Learned estimates of DFT results for possibly hypothetical materials (not simulated directly):

[ML-r²SCAN] Sm2RhAs2 in P63/mmc: electrical resistivity at 300 K = 71 uOhm cm
[ML-r²SCAN] NiRhSi2 in Pmn2_1, orthorhombic, silicon–nickel anti-site defect pair, charge: 0: formation energy of a pair of neighbouring anti-site defects = 2.25 eV
[ML-r2SCAN+rVV10 with HSE06 band edges] zinc telluride (110) (F-43m)/BaAu2P4(011) (Fddd): barrier height for holes going from the film to the substrate = -0.28 eV
[ML-r²SCAN] Ti2Fe9In in P4/mmm: ħω_p = 3.36 eV
[ML-r2SCAN+rVV10 with HSE06 band edges] rhenium(0001) (P6_3/mmc)/strontium metaantimonate (10-11) (P-31m) stack (remark: this method failed a lab check): electron injection barrier = 0.65 eV
[ML-r2SCAN+rVV10] LaPTeS3 in P-1, triclinic: G-modulus = 10.7 GPa
[an ML model of a dielectric-dependent hybrid+SOC] Ba0.5Sr0.5HfO3/BaSnO3 on PrScO3(001) (remark: this method failed a lab check): barrier height for holes going from the first layer to the second layer = 0.14 eV
[ML-r2SCAN+rVV10 with HSE06 band edges] R-3m Sb(0001) on R3m Ga3PO7(11-20) (remark: this method failed a lab check): electron injection barrier = 1.93 eV
[ML-r2SCAN+rVV10 with HSE06 band edges] cadmium selenide (110) (F-43m)/scandium vanadate (100) (I4_1/amd): barrier height for holes going from the film to the substrate = 2.79 eV
[ML-r2SCAN+rVV10] Na4Ag8Te3P4Se12S in Cm: m_h* = 0.95 m0
[ML-HSE06] La4O5Te in P2_1, monoclinic (remark: without LO-TO splitting): top zone-centre optical mode = 531 cm⁻¹
[ML-r2SCAN+rVV10 with HSE06 band edges] lithium oxide (110) (antifluorite structure)/copper(111) interface: electron injection barrier = 3.66 eV